## GdBiTaV5O18 (space group P1)
ML-r²SCAN results
estimated VBM–CBM gap: 2.87 eV

## hexagonal AuSn(10-10) on a hexagonal CaIn2P2(10-10) substrate
ML-r2SCAN+rVV10 with HSE06 band edges results
remark: this method failed a lab check
n-SBH: 1.46 eV

## Ta4Ti2W (space group P-1, triclinic)
ML-r²SCAN results
estimated VBM–CBM gap: 0.00 eV

## ClNZr (space group R-3m, rhombohedral)
ML-r2SCAN+rVV10 results
effective mass of electrons: 0.87 mₑ